Calculated results with some random noise added

## 4H-SiC, C at a site normally held by Si in the first coordination shell of O at an interstitial site
approximate HSE06 results
remark: C_Si–O_i can rearrange into a lower defect
energy released by the reaction C_Si(0) + O_i(0) → C_Si–O_i(0): 1.17 eV

## wurtzite AlN in P63mc, Li_Al-Si_Al pair
approximate HSE06 results
binding energy (positive if they attract) (Li_Al(0) + Si_Al(+1) → Li_Al–Si_Al(+1)): 0.29 eV

## BN in P63/mmc, interstitially diffusing Li [+1], hexagonal
approximate r2SCAN results
energy barrier for diffusion (excluding formation) (within the (0 0 1) plane): 0.89 eV

## bulk 2H-MoS2, P_S-Se_S pair
approximate HSE06 results
remark: P_S–Se_S(-1) has its parts in two layers
charge-conserving binding energy for P_S(-1) + Se_S(0) → P_S–Se_S(-1): 0.31 eV

## ZrSiO4 in I41/amd, C migration by the interstitial mechanism, zircon-type, charge -2
approximate r2SCAN results
energy barrier for diffusion (excluding formation) (along [1 0 0]): 1.47 eV

## monoclinic HfO2, complex of N substituting for O and the F-on-O substitution at nearest-neighbour separation
approximate HSE06 results
binding energy (positive if they attract) (Fermi level at the conduction band's bottom): -0.18 eV

## monoclinic ZrO2, nearest-neighbour pair of a single Al atom replacing Zr and the Si-on-Zr substitution
approximate HSE06 results
remark: the host may rearrange around Al_Zr–Si_Zr(+1); the host may rearrange around Al_Zr–Si_Zr(+2)
location of ε(+2/+1) above the valence band edge: 0.69 eV

## HfZrO4 in Pc, substitutional F on the O sublattice next to La replacing a Hf atom, an ordered alloy
approximate HSE06 results
remark: the host may rearrange around F_O–La_Hf(+2); the host may rearrange around La_Hf(+2)
binding energy (positive if they attract) (Fermi level at the host's own trapped hole's level): 0.12 eV

## low quartz (SiO2), one Al atom in place of a host Si atom and the S_O substitutional defect side by side
approximate HSE06 results
complex binding energy for total charge -1: 0.16 eV

## alpha-GaN, Al atom occupying a Ga site next to substitutional C on the N sublattice
approximate HSE06 results
binding energy (positive if they attract) (Al_Ga(0) + C_N(0) → Al_Ga–C_N(0)): -0.28 eV

## sapphire (Al2O3), N on O's site next to a vacancy of O
approximate HSE06 results
binding energy with the Fermi level at the conduction band's bottom: -0.39 eV

## cubic Sc2O3 in Ia-3, F-on-O substitution next to the Sc monovacancy
approximate HSE06 results
remark: the host may rearrange around F_O–v_Sc(+2); the host may rearrange around F_O–v_Sc(+1)
ε(+2/+1) measured down from the conduction band edge: 5.15 eV

## germanium, N_Ge with a neighbouring V_Ge in the -1 charge state
approximate HSE06 results
remark: At the lowest form or the saddle a carrier is only weakly bound, and spreads over much of the supercell
migration barrier (in all three dimensions): 2.63 eV

## ZnSe in F-43m, K in interstitial configuration in charge state +1, zinc-blende
approximate r2SCAN results
migration barrier (in all three dimensions): 0.24 eV

## β-Ga2O3, Mo on Ga's site
approximate HSE06 results
location of ε(+2/+1) above the valence band edge: 1.57 eV

## silicon, complex of B substituting for Si and a Mn atom at an interstitial site
approximate HSE06 results
binding energy with the Fermi level at mid-gap: 0.82 eV

## β-Si3N4, nearest-neighbor pair of a H atom at an interstitial site and a H interstitial
approximate HSE06 results
binding energy evaluated at the valence band's top: -0.52 eV

## hafnon (HfSiO4), N on the O site paired with Si substituting for Hf
approximate HSE06 results
binding energy (positive if they attract) (N_O(-1) + Si_Hf(-2) → N_O–Si_Hf(-3)): -0.3 eV

## zinc-blende InP, P on In's site next to Zn on In's site
approximate HSE06 results
pair binding energy (P_In(0) + Zn_In(-1) → P_In–Zn_In(-1)): 0.23 eV

## bulk 2H-WSe2, P on Se's site next to a vacancy of Se
approximate HSE06 results
binding energy of the neutral pair: 0.27 eV

## In0.5Ga0.5As, with In and Ga in alternate (001) planes (the real alloy is mostly random), substitutional Be on the Ga site adjacent to the Ga monovacancy
approximate HSE06 results
remark: Be_Ga–v_Ga(0) can rearrange into a lower defect; the host may rearrange around Be_Ga–v_Ga(0); Be_Ga–v_Ga can rearrange into a lower defect; v_Ga can rearrange into a lower defect
binding energy of the neutral pair: 0.05 eV

## ZB GaAs, nearest-neighbour pair of S at a site normally held by As and a single C atom replacing As
approximate HSE06 results
binding energy (positive if they attract) (between neutral defects): 1.59 eV

## TiO2 in I41/amd, diffusing B interstitials in the +3 charge state, anatase
approximate r2SCAN results
diffusion barrier (in all three dimensions): 1.19 eV

## bixbyite Y2O3, Pt_i with charge 0
approximate HSE06 results
migration energy (in all three dimensions): 2.27 eV